Surrogate-model predictions

Compound & Symmetry & Case & Method & Remark & Result \\
\hline
SiO2 & - & As interstitial with charge +3, α-quartz & ML-estimated r2SCAN & - & hopping barrier for long-range diffusion 0.57 eV \\
β-Si3N4 & P63/m & Nb_Si-Y_Si pair & ML-HSE06 & - & binding energy (positive if they attract) (Nb_Si(-1) + Y_Si(-1) → Nb_Si–Y_Si(-2)) -0.23 eV \\
2H-WSe2 & - & Li on the W site next to Zn at a W site & ML-estimated HSE06 & - & pair binding energy for a Fermi level at the conduction band's bottom -1.14 eV \\
sinoite (Si2N2O) & - & Si on O's site next to a vacancy of O & surrogate HSE06 & - & stabilization energy of the pair in Si_O(+1) + v_O(+2) → Si_O–v_O(+3) -0.63 eV \\
LiTaO3 & R3c & vanadium migration by the interstitial mechanism, rhombohedral, charge +3 & surrogate DFT-HSE06 & - & migration barrier 2.21 eV \\
zinc-blende GaAs & F-43m & fluorine on the arsenic site next to hafnium on the gallium site & ML-HSE06 & shallow levels aren't counted & +1/-1 level relative to the VBM 0.91 eV \\
bulk hexagonal BN & - & single Sc atom replacing B and the H_i defect side by side & ML-estimated HSE06 & - & binding energy evaluated at mid-gap 1.66 eV \\
litharge-type SnO & - & complex of aluminum at a tin site and a manganese atom at an interstitial site & ML-predicted HSE06 & shallow levels aren't counted & +2/+1 level relative to the VBM 0.41 eV \\
4H-SiC & - & P on Si's site next to interstitial Co & surrogate HSE06 & - & binding energy (attraction positive) for P_Si(+1) + Co_i(+2) → P_Si–Co_i(+3) -1.14 eV \\
periclase (MgO) & - & nearest-neighbour configuration of a single Cu interstitial and the Na_Mg substitutional defect & estimated HSE06 & - & energy lowering upon pairing, Na_Mg(-1) + Cu_i(+2) → Na_Mg–Cu_i(+1) 1.07 eV \\
β-Ga2O3 & - & Zn on Ga's site next to interstitial N & ML-predicted HSE06 & - & association energy for Zn_Ga(0) + N_i(+2) → Zn_Ga–N_i(+2) 0.8 eV \\
monoclinic ZrO2 & - & single Li interstitial adjacent to a single Mg atom replacing Zr & ML-HSE06 & shallow levels aren't counted & +1/-1 charge-state transition energy above the VBM 1.08 eV \\
θ-Al2O3 & - & nearest-neighbour pair of a single N atom replacing O and the Ga-on-Al substitution & estimated HSE06 & - & charge-conserving binding energy for Ga_Al(0) + N_O(-1) → Ga_Al–N_O(-1) 0.17 eV \\
In0.5Ga0.5As, with In and Ga in alternate (001) planes (the real alloy is mostly random) & - & nearest-neighbour configuration of the Be-on-In substitution and Cl occupying one As site & ML-estimated HSE06 & - & complex binding energy with E_F at the conduction band's bottom 0.69 eV \\
bixbyite In2O3 & - & Si on O's site next to interstitial F & ML-estimated HSE06 & shallow levels aren't counted & +3/+1 transition level relative to the CBM (downward) 0.54 eV \\
monoclinic HfO2 & - & Ni at a site normally held by Hf and the Sn_Hf substitutional defect side by side & ML-estimated HSE06 & - & binding energy (positive if they attract) (Ni_Hf(0) + Sn_Hf(0) → Ni_Hf–Sn_Hf(0)) 0.15 eV \\
silicon & - & Al on Si's site next to interstitial Na & surrogate HSE06 & - & binding energy (positive if they attract) (Al_Si(-1) + Na_i(+1) → Al_Si–Na_i(0)) 0.57 eV \\
germanium & - & 1NN complex of Te at a site normally held by Ge with As substituting for Ge & estimated HSE06 & shallow levels aren't counted & (+2/+1) level measured from the valence band maximum 0.21 eV \\
rutile GeO2 & P42/mnm & first-neighbour pair formed by one Sr atom in place of a host Ge atom and an interstitial Ni atom & estimated HSE06 & - & binding energy (positive if they attract) (Fermi level at the conduction band's bottom) 0.57 eV \\
wurtzite GaN & - & 1NN complex of Li at an interstitial site with interstitial Cl & ML-HSE06 & - & binding energy (positive if they attract) (Cl_i(0) + Li_i(+1) → Cl_i–Li_i(+1)) 0.42 eV \\
HfZrO4 & Pc & nearest-neighbour pair of Mg on the Zr sublattice and the Cd-on-Zr substitution, an ordered alloy & ML-HSE06 & - & binding energy (positive if they attract) (Cd_Zr(-1) + Mg_Zr(0) → Cd_Zr–Mg_Zr(-1)) 1.09 eV \\
cubic diamond (C) & - & one Cr atom in an interstitial position adjacent to substitutional S on the C site & ML-estimated HSE06 & - & binding energy of the complex formed via S_C(0) + Cr_i(+1) → S_C–Cr_i(+1) 2.5 eV \\
A-La2O3 & - & B_La-Si_La complex & ML-HSE06 & - & binding energy (positive if they attract) (B_La(0) + Si_La(+1) → B_La–Si_La(+1)) 0.55 eV \\
wurtzite AlN & - & Mn in place of one Al atom next to a Zn_Al substitution & ML-estimated HSE06 & - & defect-pair binding energy for Mn_Al(0) + Zn_Al(-1) → Mn_Al–Zn_Al(-1) 0.19 eV \\
rhombohedral perovskite LaAlO3 & - & Ca on La's site next to interstitial Na & ML-HSE06 & shallow levels aren't counted & transition level for +1/0 relative to the VBM 0.15 eV \\
zircon, ZrSiO4 & - & Li_Zr-Y_Zr pair & estimated HSE06 & - & binding energy of the neutral pair 0.92 eV \\
GaP & F-43m & Be migration by the vacancy mechanism, zinc-blende, on Ga's site, paired with a vacancy of Ga, charge -4 & ML-predicted r2SCAN & - & migration energy 2.08 eV \\
wurtzite BeO & - & complex of N substituting for O and a Zn atom occupying a Be site & estimated HSE06 & shallow levels aren't counted & distance of the +2/+1 level below the conduction band 8.86 eV \\
hafnon, HfSiO4 & - & Sr-on-Si substitution adjacent to Ti substituting for Hf & ML-estimated HSE06 & - & binding energy of the complex formed via Sr_Si(-1) + Ti_Hf(0) → Sr_Si–Ti_Hf(-1) 1.05 eV \\
InGaZnO4 & P2/m & Al on Ga's site next to Re on Zn's site, an ordered alloy & estimated HSE06 & shallow levels aren't counted & transition level above valence band (+3/+2) 1.67 eV \\
B4 zinc monoxide & - & lithium interstitial defect neighboring a vanadium interstitial defect & surrogate DFT-HSE06 & shallow levels aren't counted & (4+/3+) level relative to the valence band maximum 0.82 eV \\